* PdAuTeO6 [C2/c]: ML-r²SCAN gap slope with pressure 4 meV/GPa
* YLa3Fe [Pmmm]: ML-r²SCAN interband ε2 (0.75 eV) 48.4